Machine-learning estimates (not simulated directly):

## AcScO2S (space group P4mm)
ML-r²SCAN results
electron density of states mass: 1.22 m_e

## Be$_{2}$NbO$_{6}$Y (space group Fm-3m, no. 225)
ML-r²SCAN results
distance to the next valence band: 0.039 eV